Estimated by a model fitted to DFT

TaO2 (100)/SrSn (010) interface; ML-r2SCAN+rVV10; work of separation: 1.13 J m⁻²
P21/c Pb2O3(10-1) on P-43m Cu3TaTe4(110); ML-r2SCAN+rVV10; work of separation: 0.77 J m⁻²
P3m1 CuScS2(11-20) on I-42d CuInSe2(101); ML-r2SCAN+rVV10; work of separation: 0.77 J m⁻²
OsP2 (001)/Ba5Nb4O15 (0001) interface; ML-r2SCAN+rVV10; work of separation: 1.01 J m⁻²
Pm-3m ZrRu(110) on Fm-3m Rb2O(111); ML-r2SCAN+rVV10 (remark: this method failed a lab check: work of separation); work of separation: 0.52 J m⁻²
FeCo (110)/Ba3V2O8 (01-12) interface; ML-r2SCAN+rVV10 (remark: this method failed a lab check: work of separation); work of separation: 0.89 J m⁻²
Cd (0001)/MoO3 (100) (molybdite structure) interface; ML-r2SCAN+rVV10 (remark: this method failed a lab check: a work of adhesion's change between two substrates); work of separation: 0.61 J m⁻²
TaC (100)/CaCO3 (21-34) interface; ML-r2SCAN+rVV10 (remark: this method failed a lab check: work of separation); work of separation: 0.93 J m⁻²
Be (0001)/YVO4 (110) (zircon structure) interface; ML-r2SCAN+rVV10 (remark: this method failed a lab check: a work of adhesion's change between two substrates); work of separation: 0.96 J m⁻²
trigonal GeO2 (10-10)/trigonal SiO2 (10-10) interface; ML-r2SCAN+rVV10; work of separation: 4.73 J m⁻²
Pm-3m RuAl(100) on P42/mnm MoO2(100); ML-r2SCAN+rVV10; work of separation: 2.69 J m⁻²
Nb2B3 (010)/YCuS2 (100) interface; ML-r2SCAN+rVV10 (remark: this method failed a lab check: work of separation); work of separation: 1.56 J m⁻²